Surrogate-model predictions

compound  space group  case  method  result
4H-SiC  -  first-neighbour pair formed by N substituting for C and Be occupying one C site  surrogate HSE06  complex binding energy, Be_C(0) + N_C(+1) → Be_C–N_C(+1) 0.46 eV
HfO2  Pca21  C_O-Fe_i pair  estimated HSE06  binding energy (positive if they attract) (C_O(-1) + Fe_i(+1) → C_O–Fe_i(0)) 1.88 eV